Approximate values from a learned model

According to ML-HSE06+SOC, the Ge–Hg0.25Cd0.5625Mg0.1875Se heterointerface on InP(001) (remark: this method failed a lab check) has an Ec(Hg0.25Cd0.5625Mg0.1875Se) - Ec(Ge) of -0.25 eV.

According to ML-HSE06+SOC, the Al0.75Ga0.25As0.1875Sb0.8125–In0.625Al0.375P0.6875Sb0.3125 heterointerface on Ge(110) (remark: this method failed a lab check) has an Ec(In0.625Al0.375P0.6875Sb0.3125) - Ec(Al0.75Ga0.25As0.1875Sb0.8125) of 0.07 eV.

At the ML-HSE06+SOC level, In0.375Ga0.625As/GaAs0.8125P0.1875 on In0.25Ga0.75As(001) (remark: this method failed a lab check) shows an Ec(GaAs0.8125P0.1875) - Ec(In0.375Ga0.625As) of 0.37 eV.

According to ML-HSE06+SOC, In0.6875Al0.3125As/InAs on Ge(110) (remark: this method failed a lab check) has an Ec(InAs) - Ec(In0.6875Al0.3125As) of -0.42 eV.

At the ML-HSE06+SOC level, the AlAs–GaAs0.9375Sb0.0625 heterointerface on GaAs(001) (remark: this method failed a lab check) shows an Ec(GaAs0.9375Sb0.0625) - Ec(AlAs) of -0.12 eV.

According to ML-HSE06+SOC, In0.625Ga0.375As0.9375P0.0625/In0.0625Al0.9375As0.4375P0.5625 on In0.8125Ga0.1875As0.3125P0.6875(001) (remark: this method failed a lab check) has an Ec(In0.0625Al0.9375As0.4375P0.5625) - Ec(In0.625Ga0.375As0.9375P0.0625) of 0.47 eV.

According to ML-HSE06+SOC, the In0.375Al0.625As0.75P0.25–AlAs0.625Sb0.375 heterointerface on InP(001) (remark: this method failed a lab check) has an Ec(AlAs0.625Sb0.375) - Ec(In0.375Al0.625As0.75P0.25) of 0.05 eV.

According to ML-HSE06+SOC, Si0.65625Ge0.34375/Sn on Si0.25Ge0.75(001) (remark: this method failed a lab check) has an Ec(Sn) - Ec(Si0.65625Ge0.34375) of 0.33 eV.

At the ML-HSE06+SOC level, the In0.8125Ga0.1875As–In0.75Al0.1875Ga0.0625As heterointerface on InP(001) (remark: this method failed a lab check) shows an Ec(In0.75Al0.1875Ga0.0625As) - Ec(In0.8125Ga0.1875As) of 0.23 eV.

According to ML-HSE06+SOC, the In0.5625Ga0.4375As–GaP0.375Sb0.625 heterointerface on GaAs(001) (remark: this method failed a lab check) has an Ec(GaP0.375Sb0.625) - Ec(In0.5625Ga0.4375As) of 0.67 eV.

According to ML-HSE06+SOC, the Al0.4375Ga0.5625As–Al0.125Ga0.875As0.8125P0.1875 heterointerface on InP(001) (remark: this method failed a lab check) has an Ec(Al0.125Ga0.875As0.8125P0.1875) - Ec(Al0.4375Ga0.5625As) of -0.23 eV.

At the ML-HSE06+SOC level, the ZnTe–Al0.9375Ga0.0625As0.25Sb0.75 heterointerface on InP(110) (remark: this method failed a lab check) shows an Ec(Al0.9375Ga0.0625As0.25Sb0.75) - Ec(ZnTe) of -0.49 eV.